ML estimates for possibly hypothetical materials

ML-r²SCAN+rVV10 shifted to the HSE06 gap predicts that CsMgZnCl5 (space group C2/c) has a birefringence at 589 nm of 0.0195.

ML-HSE06 hybrid DFT predicts that a La_Ca center in AlCa3P3 (space group Pnma, No. 62) (remark: further charges may be stable) has a transition level below conduction band (+1/0) of 0.01 eV.

ML-r2SCAN meta-GGA predicts that LuSmGe (space group I4/mmm, No. 139) has a resistivity times mean free path along worst axis of 59 ×10⁻¹⁶ Ω m².

ML-r2SCAN meta-GGA predicts that Ga2TeGeC4 (space group I-4, No. 82) has a highest polar longitudinal frequency of 1065 cm-1.

ML-r²SCAN+U gives AgMgNi2F8 (space group P321) a vibrational free energy (600 K) of -84 meV/atom.

ML-r2SCAN meta-GGA gives PdRhTeGe (space group Pmmm, No. 47) a Debye temperature of 237 K.

ML-r2SCAN meta-GGA gives CaPt5As2 (space group Immm) a permittivity at 633 nm (ε1) of 0.8.

ML-r²SCAN and r²SCAN+rVV10 predicts that Ca2SeS (space group I-42d, No. 122) has a highest polar longitudinal frequency of 328 cm-1.